ML-r2SCAN+U gives ScFeB₂O₆ (space group R3̄, rhombohedral) a m_e* in the ab plane of 12.9 m_e.
ML-r2SCAN gives MgZn₄S₅ (space group P3m1, trigonal) a m_e* in the ab plane of 0.229 m_e.
ML-r2SCAN predicts that NaBiNp₂F₈ (space group I422, tetragonal) has a m_e* in the ab plane of 3.4 m_e.
ML-r2SCAN+rVV10 gives Cs₂GdYS₄ (space group P3̄m1, trigonal) a m_e* in the ab plane of 0.54 m_e.